ML estimates for possibly hypothetical materials

| formula | space group | method | result |
|---|---|---|---|
| Cs2TeBr2O4 | I4/m | ML-HSEsol | high-frequency dielectric constant 3.1 |
| YAgTeS | R-3m | ML-r2SCAN and r2SCAN+rVV10 | high-frequency dielectric constant 8 |
| KAsO3 | C2/m | ML-DFT (r2SCAN) | high-frequency dielectric constant 2.8 |
| RbYO2 | R-3m | ML-DFT (r2SCAN) | high-frequency dielectric constant 3.4 |
| Al2Te2S | Imm2 | ML-r2SCAN and r2SCAN+rVV10 | high-frequency dielectric constant 6.1 |
| Rb3AlS3 | Pnma | ML-DFT (r2SCAN) | high-frequency dielectric constant 3.3 |
| Nd3IrO7 | P2_1/m | ML-hybrid DFT (HSE06) | high-frequency dielectric constant 5.1 |
| Mn13In4Sb2Si2O28 | C2/m | ML-hybrid DFT (HSE06) | high-frequency dielectric constant 3.8 |
| GaMoTbO6 | P4_2nm | ML-hybrid DFT (HSE06) | high-frequency dielectric constant 5.0 |
| Cs2SrI2Cl2 | I4/mmm | ML-DFT (r2SCAN) | ion-clamped dielectric constant (r²SCAN) 2.7 |
| Cu5Be2Si2BS10 | P-1 | ML-DFT (r2SCAN) | ion-clamped dielectric constant (r²SCAN) 6.8 |
| MgP | P42/mnm | ML-hybrid DFT (HSE06) | high-frequency dielectric constant 6.3 |
| Al3InGa2Se6S3 | P4 | ML-r2SCAN and r2SCAN+rVV10 | high-frequency dielectric constant 5.6 |
| potassium aluminate | P3 | ML-hybrid DFT (HSE06) | high-frequency dielectric constant 2.5 |
| Ca2SSe | P3m1 | ML-hybrid DFT (HSE06) | high-frequency dielectric constant 4.3 |
| Sc4Ti3Nb3Al3Bi6O33 | P2/c | ML-hybrid DFT (HSE06) | high-frequency dielectric constant 5.0 |
| BiMg2NbO6 | R3 | ML-HSE06, on the structure from r2SCAN+U | ε∞ (HSE06) 4.5 |
| InGa2N3 | Cmc21 | ML-r2SCANh | high-frequency dielectric constant 5.7 |
| Ga4GeSb2Se | P21/c | ML-DFT (r2SCAN) | high-frequency dielectric constant 14 |
| Cs2P2Se6 | Immm | ML-DFT (r2SCAN) | ion-clamped dielectric constant (r²SCAN) 4.6 |
| tricalcium tungstate | P2_1/c | ML-DFT (r2SCAN) | high-frequency dielectric constant 4.0 |
| Na3CaCuMo3O12 | Pm | ML-r2SCAN and HSE06 | high-frequency dielectric constant 3.6 |
| TlTaO3 | R3m | ML-DFT (r2SCAN) | high-frequency dielectric constant 6.3 |
| FrZrTiAs3O12 | P-1 | ML-DFT (r2SCAN) | ion-clamped dielectric constant (r²SCAN) 3.3 |
| C14H18O3 | P1 | ML-HSE06, on the structure from r2SCAN+rVV10 | ε∞ (HSE06) 2.6 |
| CoAsO4 | I4_1md | ML-r2SCAN+U and HSE06 | high-frequency dielectric constant 5.2 |
| Ba4PtRe2O12 | R-3m | ML-r2SCAN+U and HSE06 | high-frequency dielectric constant 5.0 |
| Ni2SiO5 | Pm | ML-hybrid DFT (HSE06) | high-frequency dielectric constant 4.8 |
| Rb2Ba2OTe2 | I4/mmm | ML-DFT (r2SCAN) | ion-clamped dielectric constant (r²SCAN) 4.2 |
| Ti2Ga2O7 | C2/m | ML-DFT (r2SCAN) | ion-clamped dielectric constant (r²SCAN) 4.4 |
| GeTaNbO6 | P222_1 | ML-hybrid DFT (HSE06) | high-frequency dielectric constant 5.0 |
| Sr2Li2Ta2O9 | C2/c | ML-hybrid DFT (HSE06) | high-frequency dielectric constant 3.3 |